Output of a DFT surrogate for known or invented materials:

ML-PBEsol+U run on Fe3Cu2NiO6 in P1 finished: high-frequency dielectric constant = 7.84
ML-HSE06, on the structure from r²SCAN+rVV10 run on KRuI₃ in Pnma finished: high-frequency dielectric constant (HSE06) = 5.20
ML-r²SCAN+U and HSE06 run on AgZnRhF₆ in P312 finished: high-frequency dielectric constant = 2.58
ML-DFT (r2SCAN) run on Ac₃AlSe₆ in P2₁2₁2 finished: high-frequency dielectric constant ε∞ (r2SCAN) = 6.51